Estimated by a model fitted to DFT

Formula & Symmetry & System & Theory & Migration barrier [eV] \\
\hline
AlN & P63mc & Mn migration by the vacancy mechanism, wurtzite, on Al's site, paired with a vacancy of Al, charge +1 & estimated r2SCAN & 2.9 \\
CdTe & - & Si$_{\mathrm{i}}$ migration, net charge 0 & estimated r2SCAN & 0.54 \\
InP & - & C$_{\mathrm{i}}$ migration, doubly negative & estimated HSE06 & 1.3 \\
La2O3 & P-3m1 & C migration by the interstitial mechanism, hexagonal, charge 0 & ML-estimated r2SCAN & 1.58 \\
ZrN & Fm-3m & P migration by the vacancy mechanism, rock-salt, on N's site, paired with a vacancy of N & ML-predicted r2SCAN & 4.06 \\
rutile SnO$_{2}$ & P4$_{2}$/mnm & Si$_{\mathrm{i}}$ migration, net charge 0 & estimated r2SCAN & 0.82 \\
rhombohedral YOF & R$\bar{3}$m & W$_{\mathrm{i}}$ migration, singly positive & surrogate r2SCAN & 1.65 \\
ZnSe & - & Be$_{\mathrm{i}}$ migration, doubly positive & ML-predicted HSE06 & 0.74 \\
rhombohedral TaLiO$_{3}$ & R3c & Hf$_{\mathrm{i}}$ migration, net charge +4 & ML-predicted r2SCAN & 2.44 \\
GaP & - & Ru$_{\mathrm{i}}$ migration, net charge +4 & surrogate HSE06 & 1.88 \\
θ-Al$_{2}$O$_{3}$ & C2/m & P$_{\mathrm{i}}$ migration, singly positive & ML-predicted r2SCAN & 0.7 \\
ZnTe & - & tungsten–vacancy pair moving on the zinc sublattice, doubly positive & ML-predicted r2SCAN & 1.87 \\
rock-salt TiC & Fm$\bar{3}$m & indium–vacancy pair moving on the carbon sublattice & ML-r2SCAN & 5.77 \\
zinc-blende ZnS & F$\bar{4}$3m & Pd$_{\mathrm{i}}$ migration, singly positive & surrogate HSE06 & 0.32 \\
Ge & - & Ag$_{\mathrm{i}}$ migration, doubly positive & ML-HSE06 & 0.43 \\
C & Fd-3m & Zn migration by the vacancy mechanism, diamond-cubic, on C's site, paired with a vacancy of C, charge 0 & ML-r2SCAN & 8.84 \\